This document contains no calculations or measurements, only machine-learned estimates of what each named method would give. Some random noise has been added.

For reference, the ML-estimated HSE06 Eb (positive = bound) for neutral pair from neutral constituents for the N_Te-Na_i complex in cubic ZnTe is 1.90 eV.
Estimated best-site segregation energy for interstitial Zr at the junction of Ca and Si(110) (remark: an idealized interface) (ML-estimated r²SCAN): about -0.6 eV.
In the ML-estimated r²SCAN description of interstitial Al at the junction of Gd and Si(001) (remark: an idealized interface), the segregation energy (minimum dopant energy over interface sites minus its energy within the semiconductor) is -5.1 eV.
In ML-estimated r2SCAN+rVV10, the work of adhesion (energy per area to part the interface into relaxed surfaces, leaving the impurity where the energy is lower) associated with the TiN(001)/monazite-structured LaPO$_4$(010) boundary decorated with C at 8.1 atoms per nm² (remark: this method failed a lab check: a work of adhesion's change between two substrates) is 0.4 J m⁻².
As for a defect pair of Na substituting for Ce and Sr substituting for Ce (Na$_{Ce}$–Sr$_{Ce}$) in ceria (CeO$_2$), the E$_{bind}$ (neutral defects, positive if bound) with ML-estimated HSE06 comes out at 0.1 eV.
Modelling Br on N's site next to H on N's site in beta-Si3N4 (P63/m) with ML-estimated HSE06, one finds that the binding energy (positive if they attract) (between neutral defects) is 4.4 eV.
If ML-estimated r²SCAN is used for Au(111) bonded to rock salt-structured KCl(001) with a sheet density of 6.9e14 Cl atoms per cm² in between (remark: not checked against measurements), the resulting work of separation (relaxed, with the impurity staying on whichever surface gives the lower energy) is about 0.1 J m⁻².
For the Hf(0001)/Fe2P-structured Pd$_2$Si(11$\bar{2}$1) interface with a sheet density of 4.7e14 F atoms per cm² (remark: not checked against measurements), the interfacial work of separation (both surfaces relaxed, impurity retained by the one that binds it more strongly) expected from ML-estimated r²SCAN is 1.5 J m⁻².
For a Fe-for-Ge substitution adjacent to a Sr-for-Si substitution in zinc-blende SiGe (F-43m, no. 216, atomically ordered alloy), the binding energy (positive if they attract) (between neutral defects) expected from ML-estimated HSE06 is about 1.5 eV.
Our ML-estimated r²SCAN estimate of the segregation energy (energy change on moving the dopant from inside the semiconductor to its most stable interface site) for the Si-on-Ge substitution at the interface of Tl on Ge(111) (remark: an idealized interface) is 0.2 eV.
We consider a cluster of two Mg and two N substituted next to a vacancy in diamond cubic silicon, for which the ML-estimated HSE06 cluster binding energy (isolated neutral vacancy and dopants minus the neutral cluster) is 7.2 eV.
For a system consisting of the Ag_i defect added to a complex of one vacancy and three Be on adjoining lattice sites in silicon, the ML-estimated HSE06 trap binding energy (last interstitial only, all species neutral, positive if trapped) is 3.5 eV.
With the ML-estimated r²SCAN functional, the segregation energy (final minus initial energy as the dopant leaves the semiconductor interior for the best interface site) for the Hf$_4$CuSi$_4$/Si(001) heterointerface hosting Al on a host lattice site (remark: an idealized interface) works out to -1.5 eV.
The entry for an interstitial H atom at the interface that Si(111) forms with ScPt$_3$ (relaxed from COD 1523300) (remark: an idealized interface) records the ML-estimated r²SCAN interfacial segregation energy as about -0.7 eV.
System: the interface between Rh(111) and FeSi-structured CoSi(001) containing an amount of O equivalent to 0.87 ML (remark: not checked against measurements); functional: ML-estimated r²SCAN; relaxed separation work (lower of the values for leaving the impurity on the film or on the substrate): 0.8 J m⁻².
Estimated E_b for neutral defects (positive = bound) for the Hf-Zn pair (Hf_i–Zn_Ge) in α-Ge (ML-estimated HSE06): 1.8 eV.
Density functional theory with ML-estimated r²SCAN puts the interfacial work of separation (both surfaces relaxed, impurity retained by the one that binds it more strongly) for the interface between Ru(0001) and HfO$_2$($\bar{1}$11) (baddeleyite type) containing 4.6 atoms/nm² of N (remark: not checked against measurements) at about 1.0 J m⁻².
